Within ML-r²SCAN, caesium thorate in Cmcm is found to have a lattice contribution to the thermal conductivity at 300 K (directional average, single isotope per element, r2SCAN + BTE) of 1.56 W/m·K.

Within ML-r²SCAN, ScZn5Ge2AsP6 in I222 (calculated at 300 K) is found to have a κ_lat without phonon-isotope scattering of 11.7 W/m·K.

copper(II) metavanadate in P-1 (calculated at 300 K) was studied in ML-r²SCAN+U, where its κ_lat without phonon-isotope scattering equals 5.0 W/m·K.

ordered Zn0.75Hg0.25Te in I-42m (calculated at 300 K) was studied in ML-r²SCAN+rVV10, where its κ_lat without phonon-isotope scattering equals 2.90 W/m·K.

SrCu2F6 in P-31m (calculated at 300 K) was studied in ML-r²SCAN, where its κ_lat without phonon-isotope scattering equals 2.84 W/m·K.

Within ML-r²SCAN+rVV10, Al20Zn2SiP24 in P3m1 (temperature: 300) is found to have a lattice contribution to the thermal conductivity at 300 K (directional average, single isotope per element, r2SCAN + BTE) of 27.8 W/m·K.

Within ML-r²SCAN, Ca2(AsO4)Br in Pbcm (at 300 K) is found to have a κ_lat without phonon-isotope scattering of 1.86 W/m·K.

Zn2CaTe3 in P-3m1 (calculated at 300 K) was studied in ML-r²SCAN+rVV10, where its κ_lat without phonon-isotope scattering equals 1.27 W/m·K.

SrMg2Sb2 in P-3m1 was studied in ML-r²SCAN, where its lattice contribution to the thermal conductivity at 300 K (directional average, single isotope per element, r2SCAN + BTE) equals 7.1 W/m·K.

Sr3SnSe4 in Pm-3m (calculated at 300 K) was studied in ML-r²SCAN, where its κ_lat without phonon-isotope scattering equals 3.17 W/m·K.

Within ML-r²SCAN, In2(SiN2)3 in R-3c is found to have a lattice contribution to the thermal conductivity at 300 K (directional average, single isotope per element, r2SCAN + BTE) of 19.1 W/m·K.

magnesium bismuthate in P42/mnm (calculated at 300 K) was studied in ML-r²SCAN+U, where its κ_lat without phonon-isotope scattering equals 13.3 W/m·K.

Mg5VCl12 in C2/m (calculated at 300 K) was studied in ML-r²SCAN+U+rVV10, where its κ_lat without phonon-isotope scattering equals 4.2 W/m·K.

Within ML-r²SCAN+U, CaMn3Be8O12 in P1 (calculated at 300 K) is found to have a κ_lat without phonon-isotope scattering of 8.7 W/m·K.

ordered RbBa0.125Ca0.875As0.5P0.5 in P-1 (calculated at 300 K) was studied in ML-r²SCAN+rVV10, where its κ_lat without phonon-isotope scattering equals 0.71 W/m·K.

LuY3S6 in P21/m (calculated at 300 K) was studied in ML-r²SCAN+rVV10, where its κ_lat without phonon-isotope scattering equals 3.3 W/m·K.

Cs2MgGe4 in F-43m was studied in ML-r²SCAN, where its lattice contribution to the thermal conductivity at 300 K (directional average, single isotope per element, r2SCAN + BTE) equals 0.53 W/m·K.

Within ML-r²SCAN, Cu4ZnS3 in C2 (at 300 K) is found to have a κ_lat without phonon-isotope scattering of 1.36 W/m·K.

YSeF in P4/nmm (at 300 K) was studied in ML-r²SCAN, where its κ_lat without phonon-isotope scattering equals 4.7 W/m·K.

Within ML-r²SCAN, CaLa2PtO6 in P21/c is found to have a lattice contribution to the thermal conductivity at 300 K (directional average, single isotope per element, r2SCAN + BTE) of 3.4 W/m·K.

Mg5Se4Te in R3m (temperature: 300) was studied in ML-r²SCAN, where its lattice contribution to the thermal conductivity at 300 K (directional average, single isotope per element, r2SCAN + BTE) equals 12.7 W/m·K.

Within ML-r²SCAN+U, MgLa2O4 in Fd-3m (calculated at 300 K) is found to have a κ_lat without phonon-isotope scattering of 5.1 W/m·K.

Within ML-r²SCAN+rVV10, Sr6Ca2UCu6S15 in C2/m is found to have a lattice contribution to the thermal conductivity at 300 K (directional average, single isotope per element, r2SCAN + BTE) of 1.65 W/m·K.

Within ML-r²SCAN, RbBaNbO4 in Pnma is found to have a lattice contribution to the thermal conductivity at 300 K (directional average, single isotope per element, r2SCAN + BTE) of 0.97 W/m·K.